Estimated by a model fitted to DFT

At the surrogate r²SCAN+rVV10 level, the AgMg(110)/KBr(001) (rock salt type) interface (remark: this method failed a lab check: a work of adhesion's change between two substrates) shows an interfacial work of separation of 0.35 J/m².

According to surrogate r²SCAN+rVV10, orthorhombic Pb$_2$OClF(010)/orthorhombic LaYO$_3$(100) has an interfacial work of separation of 0.62 J/m².